* monoclinic intermetallic Li8Ca3 in #6: ML-r²SCAN electron-phonon resistivity at 300 K 17.2 μΩ-cm
* C3H3NO2S2 in P-4m2: ML-r2SCAN+rVV10 hole mass 3.6 m0
* Rh2Sn on H-terminated diamond(111): ML-r2SCAN with HSE06 band edges (remark: this method failed a lab check) electron Schottky barrier 4.77 eV
* InSb0.5As0.5/Ga0.5625In0.4375Sb interface on In0.3125Ga0.6875Sb(110): ML-HSE06+SOC (remark: this method failed a lab check) VBM of InAs0.5Sb0.5 relative to In0.4375Ga0.5625Sb -0.23 eV
* Mo(110)/NaI(100): ML-r2SCAN+rVV10 (remark: this method failed a lab check) W_sep 0.69 J/m²
* trigonal intermetallic Sc3Co2 in #164, (0001) slab: ML-RPBE ΔE_COOH* (RPBE) -2.00 eV
* YCuO2(10-10)/BaWO4(101), lattice match 2: ML-r2SCAN+rVV10 (remark: this method failed a lab check) W_sep 0.65 J/m²
* monoclinic SmGeO3Cl in #12, at 300 K: ML-r²SCAN lattice thermal conductivity κ_pure of isotopically pure material 3.09 W/m-K
* monoclinic ordered SrSe0.75S0.25 in #13: ML-r2SCAN+rVV10 (remark: without LO-TO splitting) highest Γ-point phonon frequency 211 1/cm
* monoclinic Tl4Si5O12 in #15: ML-r2SCAN+U E_f -2.46 eV/atom
* trigonal K3BrF2 in #164: ML-optB86b-vdW predicted band gap 4.46 eV
* monoclinic intermetallic Sr8ZnAl2 in #12: ML-r²SCAN ωp 1.52 eV
* bilayer of AuSe: ML-r2SCAN+rVV10 (remark: this method failed a lab check) work of separation W_sep 0.400 J/m²
* triclinic Ca4Ti4Ge7O24(CO4) in #1: ML-HSE06 predicted band gap 4.74 eV
* monoclinic Y4ZrMnS10 (yttrium zirconium manganese sulfide) in #12: ML-r2SCAN+rVV10 (remark: without LO-TO splitting) highest Γ-point phonon frequency 355 1/cm
* Ge(110)/LaOF(100), lattice match 3: ML-r2SCAN+rVV10 with HSE06 band edges VBM of Ge relative to LaOF 3.92 eV
* amorphous SiO2/HfO2 interface modified by an oxide layer of 75 at.% Po and 25 at.% B on a cation basis: ML-r²SCAN (remark: a learned potential made the glass; this method failed a lab check; the HfO2 is largely crystalline) threshold-voltage change (ΔVTH) -0.895 V
* Co(0001) contact to 1L-ZrS2: ML-r2SCAN+rVV10 unrelaxed work of adhesion 1.44 J/m²
* tetragonal intermetallic SnFeNi2 in #123, (101) slab: ML-r²SCAN work function 4.40 eV
* amorphous 58SrO–42ZrO2 (mol%): ML-r2SCAN+rVV10 (remark: a learned potential made the glass) formation energy relative to the pure elements -3.40 eV/atom
* Mn3(VO4)2 in P21/c: ML-r²SCAN hole mass 7.1 m0
* Rh7IrZn6Te in Cmce: ML-r²SCAN predicted band gap 0.00 eV
* rhombohedral PdSnS3 (palladium tin sulfide) in #148, V_Pd, in the growth that favours it most: ML-r2SCAN with HSE06 band edges (remark: further charges may be stable) midgap formation energy 1.51 eV
* largely disordered Os3Ca electrode on a-ZrO2: ML-r²SCAN (remark: a learned potential made the glass; this method failed a lab check) effective work function 3.73 eV